# Learned estimates of DFT results for real and hypothetical materials

Formula & Symmetry & Functional & Vibrational free energy F$_{vib}$ at T = 100 K [meV per atom] \\
\hline
BaGeTeO$_{6}$ & P312, no. 149 & ML-r2SCAN & 70 \\
LaMg2Si2 & P6/mmm & ML-r2SCAN & 35 \\
CuCo$_{2}$AuO$_{4}$ (copper cobalt gold oxide) & P6$_{3}$/m, no. 176 & ML-r²SCAN+U & 67 \\
Mg$_{2}$Sb$_{2}$O$_{7}$ & Imma, no. 74 & ML-r2SCAN & 73 \\
BaMnUS$_{3}$ (barium manganese uranium sulfide) & Cmcm, no. 63 & ML-r2SCAN & 25 \\
Sc$_{4}$FeAs (scandium iron arsenide) & P4/mcc, no. 124 & ML-r2SCAN & 28 \\
MnCoReO$_{6}$ (manganese cobalt rhenium oxide) & P$\bar{1}$, no. 2 & ML-r²SCAN+U & 69 \\
AcFeSn$_{3}$ intermetallic & I4mm, no. 107 & ML-r2SCAN & 13 \\
Cs2CuCaCl6 & P4/nmm & ML-r²SCAN+U+rVV10 & 17 \\
Sr$_{2}$SnO$_{4}$ (strontium tin oxide) & I4/mmm, no. 139 & ML-r²SCAN+rVV10 & 50 \\
SiSb$_{7}$Pd$_{21}$Se$_{23}$O$_{13}$ & P2$_{1}$/m, no. 11 & ML-r2SCAN & 34 \\
Cr$_{3}$Ir intermetallic & Pm$\bar{3}$n, no. 223 & ML-r2SCAN & 34 \\
SnSiS$_{3}$ & P$\bar{3}$1m, no. 162 & ML-r²SCAN+rVV10 & 39 \\
Li$_{2}$BaF$_{5}$ (lithium barium fluoride) & C2/c, no. 15 & ML-r2SCAN & 43 \\
Zn$_{2}$(TeSe$_{3}$)F$_{2}$ & Pnma, no. 62 & ML-r2SCAN & 25 \\
Na$_{2}$Mo$_{3}$O$_{9}$(SeO$_{3}$) & P6$_{3}$, no. 173 & ML-r2SCAN & 69 \\